Estimates for ideal, clean interfaces

V (110) (Im-3m)/CuAlO2 (11-20) (P63/mmc) interface / ML-r2SCAN+rVV10 (remark: this method failed a lab check: work of separation) / W_sep: 2.3 J/m²
P4/mmm FePd(001) on R-3m NaRhO2(0001) / ML-r2SCAN+rVV10 (remark: this method failed a lab check: work of separation) / W_sep: 1 J/m²
Fd-3m LuIr2(100) on R-3m KLaO2(10-14) / ML-r2SCAN+rVV10 (remark: this method failed a lab check: work of separation) / W_sep: 1.5 J/m²
BeSiN2 (010) (Pna21)/BaGeF6 (01-12) (R-3m) interface / ML-r2SCAN+rVV10 / W_sep: 1.3 J/m²
TiSi (001) (Pnma)/TiGa3 (001) (I4/mmm) interface / ML-r2SCAN+rVV10 / W_sep: 3 J/m²
Pd4S (110) (P-421c)/WC (10-10) (P-6m2) interface / ML-r2SCAN+rVV10 / W_sep: 3.5 J/m²
SnO2 (110) (P42/mnm)/Ca4Sb2O (001) (I4/mmm) interface / ML-r2SCAN+rVV10 / W_sep: 1.1 J/m²
Pd7Se2 (100) (P21/c)/Cr3Si (111) (Pm-3n) interface / ML-r2SCAN+rVV10 / W_sep: 4.1 J/m²